Compound	Space group	System	Functional	Remark	Result
FeTi3	Pm-3m	single Fe ↔ Ti site swap, charge: 0	ML-r²SCAN	-	energy to exchange two nearby atoms 0.61 eV
CaMgGe	Pnma	lithium in an interstitial position, at the allowed chemical potentials that minimize its formation energy	ML-r2SCAN with HSE06 band edges	further charges may be stable	formation energy with Fermi level in mid gap 1.28 eV